Estimates, from a fitted model

Furthermore, BBaGaO4 exhibits an ML-estimated Young's modulus of 78 GPa. Just to confirm, the room-temperature ML-estimated modulus of elasticity of Yb3Al2H12 is 78 GPa.